formula  symmetry  functional  E_f [eV/atom]
lead iron oxide (PbFeO2)  R-3m  ML-DFT-r2SCAN  -1.27
FeC2  I4/mmm  ML-DFT-r2SCAN  0.26
mercury zinc beryllium telluride (Hg16ZnBe15Te32)  I-4  ML-HSEsol  -0.34
Cu24Bi7RuO32  Cc  ML-r2SCAN+rVV10  -0.81
VIr2Pt6  R3m  ML-DFT-r2SCAN  -0.21
YRu4B4  I41/acd  ML-DFT-r2SCAN  -0.51
ordered Na0.125Li0.875CoAs  P4/nmm  ML-DFT-PBEsol  -0.52
Li3Mn2Sc3O8  R-3m  ML-r2SCAN+U  -2.91
cesium vanadium fluoride (Cs3VF8)  P63mc  ML-r2SCAN+U  -2.97
Ca3TeMg4  P-1  ML-DFT-r2SCAN  -0.39
Ba2SrGa2 intermetallic  P4/mbm  ML-DFT-r2SCAN  -0.34
P2Te2S  P312  ML-optB86b-vdW  0.06
BaCaH2C12  P63/mmc  ML-DFT-r2SCAN  -0.17
rubidium silver sulfide (Rb2Ag4S3)  C2/m  ML-r2SCANh  -0.60
AlInTeO6  P-31c  ML-r2SCAN+rVV10  -2.04
Ge3Pt2  C2/m  ML-DFT-PBEsol  -0.34